Estimates, from a fitted model

For each compound: ML-estimated highest phonon frequency [cm⁻¹]; ML-estimated mean atomic volume [Å³]; ML-estimated shear modulus [GPa]
LiCBrO | 1788 18.5 7.8
La3NaO5 | 571 15.8 49
Cu0.95MnAs0.92P0.08 | 270 15.2 36
Gd0.8Y0.2Bi2BrO4 | 530 17.4 36
ScAuGa0.75Pd0.25 | 241 17.9 49
La2W2.5Mo0.5O12 | 983 14.5 32
KGa(NH2)4 [P4/n] | 3301 10.4 14
Li24Al136 | 363 17.4 32
Sn0.94Cu0.06O2 | 793 11.8 90
Mg2As1.4P0.6O7 | 1143 11.5 56
YbH3 | 1538 9.4 35
Ta9O26 | 961 12.0 90
CaSb2S4 [Fddd] | 341 25 17
La5Bi3O12 | 634 17.4 35
Cs4KNi2ClO8 | 907 21 12
TaTlSi3O9 | 1187 14.8 43
RhP2.76B0.24 | 627 14.8 100
Na2IrBr6 | 239 29 5.9
Ca7Si3CN10 | 1534 13.9 50
Ca0.92Gd1.08MnO4 | 676 12.4 68
Er6MnS6O4 | 503 17.7 47
NaPrFeP2 | 360 21 32
Ca3TeO6 [P21/c] | 733 12.9 68
BeGa6O10 | 920 10.4 79